At the ML-r2SCAN level, B6Mo2WO18 (P42/mnm) shows a vibrational zero-point energy of 106 meV/atom.

At the ML-r2SCAN+rVV10 level, AgPt$_{2}$S$_{4}$ (P2/m) shows a vibrational zero-point energy of 42.4 meV/atom.

At the ML-r2SCAN level, CdGaAsS (Pmn21) shows a vibrational zero-point energy of 33.0 meV/atom.

According to ML-r2SCAN+U, Sr$_{2}$NbVO$_{6}$ (I4/m) has a vibrational zero-point energy of 60.5 meV/atom.